Estimates for ideal, clean interfaces

Task: estimate the ML-estimated r2SCAN+rVV10 result for tetragonal Co2B(211) grown on tetragonal PtS(101) (remark: this method failed a lab check: work of separation).
Answer: work of interfacial separation 2.32 J/m²

Task: estimate the ML-estimated r2SCAN+rVV10 result for hexagonal Hf(10-11) grown on hexagonal BaAg5(10-10).
Answer: work of interfacial separation 2.62 J/m²